- TiFeIrAl (F$\bar{4}$3m), evaluated at temperature T = 300 K: ML-r²SCAN lattice thermal conductivity κ$_{l}$ in the absence of isotopic disorder 33 W/(m K)
- Ra$_{2}$HfS$_{4}$ (I4/mmm): ML-r²SCAN+rVV10 isotope-pure κ$_{ph}$ at T = 300 K, averaged over directions (BTE, r2SCAN) 2.37 W/(m K)
- Ca2MoO5 (C2), at 300 K: ML-r²SCAN lattice thermal conductivity κ$_{l}$ in the absence of isotopic disorder 5.0 W/(m K)
- zinc hexafluoroarsenate (P$\bar{1}$), evaluated at temperature T = 300 K: ML-r²SCAN+rVV10 lattice thermal conductivity κ$_{l}$ in the absence of isotopic disorder 1.62 W/(m K)
- Al$_{6}$As$_{4}$Te$_{3}$ (R3): ML-r²SCAN+rVV10 isotope-pure κ$_{ph}$ at T = 300 K, averaged over directions (BTE, r2SCAN) 12.7 W/(m K)
- LiSm2AlSi2O9 (C2/m): ML-r²SCAN isotope-pure κ$_{ph}$ at T = 300 K, averaged over directions (BTE, r2SCAN) 3.8 W/(m K)
- MgAuLaS$_{3}$ (P1): ML-r²SCAN+rVV10 isotope-pure κ$_{ph}$ at T = 300 K, averaged over directions (BTE, r2SCAN) 1.03 W/(m K)
- CaMgSnSiP4 (Pc): ML-r²SCAN isotope-pure κ$_{ph}$ at T = 300 K, averaged over directions (BTE, r2SCAN) 3.7 W/(m K)
- Cs$_{3}$In$_{4}$Hg$_{3}$As$_{3}$S$_{15}$ (C2/m), evaluated at temperature T = 300 K: ML-r²SCAN+rVV10 lattice thermal conductivity κ$_{l}$ in the absence of isotopic disorder 0.52 W/(m K)
- Mn$_{3}$TeO$_{2}$ (Pnma): ML-r²SCAN isotope-pure κ$_{ph}$ at T = 300 K, averaged over directions (BTE, r2SCAN) 1.92 W/(m K)
- Zn$_{15}$In$_{6}$Ga$_{6}$Ge$_{8}$Te$_{15}$ (Imm2), temperature: 300: ML-r²SCAN isotope-pure κ$_{ph}$ at T = 300 K, averaged over directions (BTE, r2SCAN) 4.5 W/(m K)
- BaCa$_{3}$TiAs$_{4}$ (P$\bar{4}$3n), evaluated at temperature T = 300 K: ML-r²SCAN lattice thermal conductivity κ$_{l}$ in the absence of isotopic disorder 1.92 W/(m K)
- RbRaAs (R$\bar{3}$m), temperature: 300: ML-r²SCAN+rVV10 isotope-pure κ$_{ph}$ at T = 300 K, averaged over directions (BTE, r2SCAN) 0.96 W/(m K)
- SrV$_{2}$FeSb$_{2}$O$_{11}$ (Pbam), evaluated at temperature T = 300 K: ML-r²SCAN+U lattice thermal conductivity κ$_{l}$ in the absence of isotopic disorder 2.72 W/(m K)
- La3NaSnSe7 (P63), at 300 K: ML-r²SCAN+rVV10 lattice thermal conductivity κ$_{l}$ in the absence of isotopic disorder 1.19 W/(m K)
- triclinic TiMgGe3O9 (P-1), at 300 K: ML-r²SCAN lattice thermal conductivity κ$_{l}$ in the absence of isotopic disorder 11.0 W/(m K)
- SrGe2As2 (P42mc), temperature: 300: ML-r²SCAN isotope-pure κ$_{ph}$ at T = 300 K, averaged over directions (BTE, r2SCAN) 1.22 W/(m K)
- GdLu$_{2}$H$_{3}$O$_{3}$ (Imm2), evaluated at temperature T = 300 K: ML-r²SCAN lattice thermal conductivity κ$_{l}$ in the absence of isotopic disorder 18.6 W/(m K)
- LaCoTeO$_{6}$ (P312), temperature: 300: ML-r²SCAN isotope-pure κ$_{ph}$ at T = 300 K, averaged over directions (BTE, r2SCAN) 9.8 W/(m K)
- Cu10Zn4FeGe5S20 (C2), at 300 K: ML-r²SCAN lattice thermal conductivity κ$_{l}$ in the absence of isotopic disorder 7.6 W/(m K)
- Ni$_{3}$Hg$_{9}$W$_{4}$S$_{9}$O$_{12}$ (P2/c): ML-r²SCAN+rVV10 isotope-pure κ$_{ph}$ at T = 300 K, averaged over directions (BTE, r2SCAN) 0.84 W/(m K)
- NaY$_{2}$Al$_{3}$H$_{16}$ (Cm): ML-r²SCAN isotope-pure κ$_{ph}$ at T = 300 K, averaged over directions (BTE, r2SCAN) 2.71 W/(m K)
- CdZnSi2Sb4 (I-4), at 300 K: ML-r²SCAN lattice thermal conductivity κ$_{l}$ in the absence of isotopic disorder 9.8 W/(m K)
- KCaHgTe3 (P21), at 300 K: ML-r²SCAN+rVV10 lattice thermal conductivity κ$_{l}$ in the absence of isotopic disorder 0.45 W/(m K)